According to ML-r²SCAN+rVV10, C8H10Li4O13 (C2221) (remark: without LO-TO splitting) has a highest zone-center phonon frequency of 3430 cm-1.